ML-r2SCAN meta-GGA predicts that Ti16Cu11N16S8 [P-3m1] has a bulk modulus of 177 GPa.

ML-r²SCAN, quasi-harmonic to first order predicts that FeCo₃Ge [P6₃/mmc] has an average linear CTE at room temperature (r2SCAN) of 12 ×10⁻⁶ K⁻¹.

ML-HSE06 hybrid DFT gives a Mg_Y center in strontium yttrate [Fd3̄m] (remark: further charges may be stable) a trap level Et − Ev (0/1−) of 0.9 eV.

ML-rev-vdW-DF2 gives ordered K₁.₅Rb₁.₅H₃S₂O [P2₁] a predicted energy band gap of 2.8 eV.

ML-r2SCAN meta-GGA gives SiGa₃ [P6₃/mmc] an electrical resistivity at 300 K of 9 micro-ohm cm.

ML-r2SCAN meta-GGA gives BaLi₄LaB₂N₅ [P1̄] a predicted energy band gap of 2.8 eV.

ML-r2SCAN meta-GGA predicts that Mg₂Zn₃Co₆Ag₄ [I4/mmm] has a predicted energy band gap of 0.0 eV.

ML-r2SCAN meta-GGA predicts that a V_Ni⁰ center in NiPd₂Cu₂ [I4/mmm] (nickel-rich environment) has a ΔEf of 1.1 eV.